crystal & space group & theory & Debye temp. [K] \\
\hline
Sr2MgPt4Si3 & P-4m2 & ML-r2SCAN meta-GGA & 227 \\